Surrogate-model predictions

ML-estimated HSE06 run on Hf0.5Zr0.5O2 in hafnia's polar orthorhombic form, with Hf and Zr in alternate (001) planes, complex of a F_O substitution and substitutional silicon on the hafnium sublattice finished: binding energy evaluated at the conduction band's bottom = 1.11 eV